β-Al0.75In0.5Ga0.75O3–β-AlInxGa1−xO3 (x = 0.25) heterointerface, strained to β-Al0.5Ga1.5O3 (010) by an ML model of a dielectric-dependent hybrid + SOC (remark: this method failed a lab check) → valence-band edge of β-Al0.75In0.5Ga0.75O3 above that of β-AlIn0.25Ga0.75O3 0.15 eV